{"compound": "K2Rb5Na3Mn5Co5Se15", "space_group": "Cc, No. 9", "method": "ML-r2SCAN", "shear modulus [GPa]": 10.8}
{"compound": "ordered Mg0.6Cd0.4Se", "space_group": "I-4m2, No. 119", "method": "ML-r2SCAN+rVV10", "shear modulus [GPa]": 16.0}
{"compound": "C10H6BrN3Te", "space_group": "P312", "method": "ML-r2SCAN+rVV10", "shear modulus [GPa]": 5.1}
{"compound": "C14H16N2O2", "space_group": "P21, No. 4", "method": "ML-r2SCAN", "shear modulus [GPa]": 5.4}
{"compound": "YCr3Te6", "space_group": "P21/m", "method": "ML-r2SCAN+rVV10", "shear modulus [GPa]": 25.3}
{"compound": "SrCuSbH", "space_group": "P4/nmm", "method": "ML-r2SCAN+rVV10", "shear modulus [GPa]": 26.8}
{"compound": "Gd6PuO12", "space_group": "R-3, No. 148", "method": "ML-r2SCAN+U", "shear modulus [GPa]": 62}
{"compound": "CaHf12Mg2As10N5", "space_group": "R-3m, No. 166", "method": "ML-r2SCAN", "shear modulus [GPa]": 77}
{"compound": "Sr2LaNi2Sn4Ge3Pd9", "space_group": "Cmmm, No. 65", "method": "ML-r2SCAN", "shear modulus [GPa]": 34.4}
{"compound": "RuPtAl2", "space_group": "Fm-3m, No. 225", "method": "ML-r2SCAN", "shear modulus [GPa]": 110}
{"compound": "CsHfZnSbTe", "space_group": "P-4m2, No. 115", "method": "ML-r2SCAN+rVV10", "shear modulus [GPa]": 18.9}
{"compound": "Bi2(CO3)3", "space_group": "R3m", "method": "ML-r2SCAN+rVV10", "shear modulus [GPa]": 19.4}
{"compound": "Sr3NiZn3", "space_group": "Imm2, No. 44", "method": "ML-r2SCAN", "shear modulus [GPa]": 12.8}
{"compound": "LaPd3Nb2", "space_group": "C2/m, No. 12", "method": "ML-r2SCAN", "shear modulus [GPa]": 39.1}
{"compound": "MgIn2PdO6", "space_group": "R3, No. 146", "method": "ML-r2SCAN", "shear modulus [GPa]": 75}
{"compound": "Li5PaO5", "space_group": "C2/m, No. 12", "method": "ML-r2SCAN", "shear modulus [GPa]": 50}
{"compound": "La6PdIn", "space_group": "Pm-3", "method": "ML-r2SCAN", "shear modulus [GPa]": 16.0}
{"compound": "GaSn2Br5", "space_group": "I4/mcm, No. 140", "method": "ML-r2SCAN+rVV10", "shear modulus [GPa]": 10.5}
{"compound": "SrCa2SnTe4", "space_group": "P2/m, No. 10", "method": "ML-r2SCAN+rVV10", "shear modulus [GPa]": 24.9}
{"compound": "MgPt2Zn6", "space_group": "P4/mmm, No. 123", "method": "ML-r2SCAN", "shear modulus [GPa]": 38.4}
{"compound": "KSbS2", "space_group": "C2/c, No. 15", "method": "ML-r2SCAN", "shear modulus [GPa]": 9.5}
{"compound": "CaIn4Ag3Au7", "space_group": "P6/mmm, No. 191", "method": "ML-r2SCAN", "shear modulus [GPa]": 22.9}
{"compound": "ZrAs2O5", "space_group": "P4/mmm, No. 123", "method": "ML-PBEsol", "shear modulus [GPa]": 48.4}
{"compound": "joséite-B (Bi4Te2S)", "method": "ML-r2SCAN", "shear modulus [GPa]": 15.4}
{"compound": "Sr2Pt4ZnSn3", "space_group": "P-4m2, No. 115", "method": "ML-r2SCAN+rVV10", "shear modulus [GPa]": 17.9}
{"compound": "KRh4Al2As2", "space_group": "P4/mmm", "method": "ML-r2SCAN", "shear modulus [GPa]": 39.2}
{"compound": "Ge2Sb4Te3", "space_group": "P-3m1, No. 164", "method": "ML-PBEsol", "shear modulus [GPa]": 21.5}
{"compound": "ordered Hf0.5Zr2.5Ag8", "space_group": "Imm2, No. 44", "method": "ML-PBEsol", "shear modulus [GPa]": 41.1}
{"compound": "Dy3YV4Si6O24", "space_group": "I41/acd, No. 142", "method": "ML-r2SCAN+U", "shear modulus [GPa]": 89}
{"compound": "Na2MgSnTe4", "space_group": "I222", "method": "ML-r2SCAN+rVV10", "shear modulus [GPa]": 8.8}
{"compound": "La6Ti9Ge10Pb3C6", "space_group": "P1, No. 1", "method": "ML-r2SCAN", "shear modulus [GPa]": 54}
{"compound": "ScZr3Rh4", "space_group": "P4/mmm, No. 123", "method": "ML-r2SCAN", "shear modulus [GPa]": 32.3}